Surrogate-model predictions for materials that may not exist (not first-principles results).

Crystal, Method, Remark, Result
"InxGa1−xAs (x = 0.0625)/Si heterojunction, (001) orientation, at the in-plane lattice constant of Si", ML-HSE06 with spin–orbit coupling, this method failed a lab check, VBM of In0.0625Ga0.9375As relative to Si 0.6 eV
YAu contact on AlSb (110), ML-r²SCAN with HSE06 band edges, this method failed a lab check, electron Schottky barrier 0.7 eV
"amorphous SiYLaON (31.3 at.% Si, 4.6 at.% Y, 2.3 at.% La, 39.6 at.% O and 22.3 at.% N)", ML-HSE06 hybrid DFT, a learned potential made the glass, estimated gap with tail states 4.5 eV
Ag2SiO3 (011) with a tetragonal BaTiO3 (110) overlayer, ML-r²SCAN+rVV10 with HSE06 band edges, -, VBM of BaTiO3 relative to Ag2SiO3 -0.5 eV